| Formula | Symmetry | Functional | Debye sound velocity v$_{D}$ [km s⁻¹] |
|---|---|---|---|
| RhRu$_{8}$Ga$_{9}$ScY | P1 | ML-r²SCAN | 3.16 |
| LiBr | Fm-3m | ML-r2SCAN+rVV10 | 2.54 |
| PtCu$_{4}$Zr | F-43m | ML-r²SCAN | 2.93 |
| Sr2Ta2Cd3 | C2/m | ML-r²SCAN | 1.90 |